In place of calculations or measurements, all entries below give a machine-learned model's estimate of what the named method would yield. Some random noise has been added.

Within ML-HSE06, the binding energy of the added interstitial for Pd at an interstitial site bound to a vacancy whose nearest neighbours include two Sb in Si (remark: all defects neutral) comes to 3.2 eV.
The ML-HSE06 data give the defect-defect binding energy for a defect pair in SiGe (F-43m) with a single S atom replacing Ge next to Br on the Si sublattice (remark: all defects neutral) as 2.9 eV.
If you need the defect-pair binding energy for one Ni atom in an interstitial position and a single vanadium atom replacing Si in adjacent positions in the SiGe, ordered as zinc blende (the real alloy is random) lattice (remark: all defects neutral), ML-HSE06 gives 1.16 eV.
Property: total binding energy; system: a dopant-vacancy complex of composition MgGaV in Si (remark: all defects neutral); ML-HSE06 value: 3.7 eV.
ML-HSE06 predicts the pair binding energy (energy of the isolated neutral defects minus that of the neutral pair) for one Zr atom in place of a host Si atom and the Pt-on-Ge substitution on neighbouring sites in SiGe, ordered as zinc blende (the real alloy is random) to be about 1.3 eV.
Based on ML-HSE06, the pair binding energy (energy of the isolated neutral defects minus that of the neutral pair) for Ag at a site normally held by Si and an empty Ge lattice site in adjacent positions in the SiGe (F-43m) lattice is estimated at 1.5 eV.
Checked the ML-HSE06 total complex binding energy (summed formation energies of the neutral constituents minus that of the neutral cluster) for a single Al2V defect in Si (Fd-3m) and got 2.6 eV.
The predicted defect binding energy (pair and separate parts all uncharged, positive means bound) for the nearest-neighbour pair of Li at a site normally held by Ge and La occupying one Ge site in Ge, using ML-HSE06, is 2.67 eV.
Result for interstitial N trapped by the TeV complex in Si (Fd-3m) (remark: all defects neutral), ML-HSE06 level, stepwise interstitial binding energy: 4.3 eV.
For the defect-pair binding energy of a single Mo interstitial as a nearest neighbour of Zr occupying one Ge site in germanium (remark: all defects neutral), ML-HSE06 yields 2.1 eV.
The ML-HSE06 sequential binding energy (energy with which the preformed neutral cluster holds one further neutral interstitial) for the complex formed when the Cl_i defect joins the P3V complex in Ge (Fd-3m) is about 2.8 eV.
